Machine-learning estimates (not calculations).

| compound | symmetry | method | result |
|---|---|---|---|
| ordered Hf0.25Ti1.75BC | Pmmn | ML-r2SCAN | modulus of elasticity 422 GPa |
| SnGeSe3 | P21/c | ML-r2SCAN+rVV10 shifted to the HSE06 gap | optical absorption edge at 1 μm⁻¹ (direct transitions only) 1.9 eV |
| Ca4SiP4 | P42/nmc | ML-r2SCAN shifted to the HSE06 gap | double refraction at long wavelengths 0.04 |
| Ba3Ag7Si4 | C2/m | ML-r2SCAN | ε″ (interband, 1.5 eV) 17 |